Estimates for ideal, clean interfaces

tetragonal TiSb2(110)/trigonal ZrS2(0001) stack by ML-r2SCAN+rVV10 (remark: this method failed a lab check: work of separation) → W_sep 0.56 J/m^2
orthorhombic BaAg2(011)/rock-salt InTe(100) stack by ML-r2SCAN+rVV10 → W_sep 0.98 J/m^2
fluorite-type NiSi2(111)/GaSe(0001) [P6_3/mmc] stack by ML-r2SCAN+rVV10 (remark: this method failed a lab check: work of separation) → W_sep 0.33 J/m^2
rutile IrO2(100)/marcasite-type NiSb2(010) stack by ML-r2SCAN+rVV10 → W_sep 1.73 J/m^2
rhombohedral Sb(01-15)/rhombohedral KNdS2(0001) stack by ML-r2SCAN+rVV10 (remark: this method failed a lab check: work of separation) → W_sep 0.32 J/m^2
Pm-3m CoGa(110) on Pnma Co2Si(001) by ML-r2SCAN+rVV10 → W_sep 3.27 J/m^2
N-terminated ε-TaN-type TaN(11−21)–Os(0001) interface by ML-r2SCAN+rVV10 (remark: this method has passed no lab check, and failed one on pairs that react) → W_sep 3.2 J/m^2
Fm-3m Au(100) on P42/mnm IrO2(110) by ML-r2SCAN+rVV10 → W_sep 1.67 J/m^2